ML-DFT (r2SCAN) gives LaNiZn₂ [Cmcm, no. 63] a magnon bandwidth of 181 meV.
ML-r2SCAN+rVV10 gives Ca(111) on top of MoN(0001) an interfacial separation of 1.4 Å.
ML-r2SCAN+rVV10 predicts that Sr₃Y₆Se₄O₈ [P1̄, no. 2] has an estimated band gap volume deformation potential of 0.2 eV.
ML-DD-RSH-CAM gives a vacancy on the oxygen sublattice in SrW₂O₄ [Pbcm, no. 57] (remark: further charges may be stable) a (−/0) level's depth below the conduction band minimum of 0.7 eV.
ML-r2SCAN+U gives NiTi₃Ta₂(PO₄)₆ [R3, no. 146] a bandgap calculated with spin–orbit coupling (SOC) of 0.7 eV.
ML-DFT (r2SCAN) predicts that Ni₄Ge₅PRu₃ [P4/mmm, no. 123] has a current spin polarization of 12 %.
ML-DFT (r2SCAN) gives Pd₃Ti₃In [R3̄m, no. 166] an ε2^inter(5 eV) of 10.
ML-r2SCAN+rVV10 gives the Zr₅Te₄(100)/NbP(001) interface, fit 2 a shortest film–substrate distance of 2.7 Å.
ML-hybrid DFT (HSE06) predicts that Li4CoPtO6 [C2] has a birefringence Δn of 0.51.
ML-DFT (r2SCAN) predicts that Hf₁₂Al₃Bi₈Ir₂Ru₅ [Pmn2₁, no. 31] has a volume-normalised absorption cross-section of a small spherical particle in water over 400–700 nm of 10 μm²/μm³.
ML-DFT (r2SCAN) gives Hf6Ti15In5Si10 [Cc] a density of states at the Fermi level of 0.53 per eV per atom.
ML-r2SCAN+rVV10 gives the body-centered cubic W(110)/Pd(110) interface, fit 2 a work function of the film minus that of the substrate of 0.1 eV.